{"compound": "Mg3ZrTiCo", "space_group": "C2", "method": "ML-r²SCAN", "imaginary part of the interband dielectric function at 2 eV": 21.8}